TaSi2(10-10)/cubic CdS(110) junction | ML-r2SCAN+rVV10 | interface dipole Δ -1.01 eV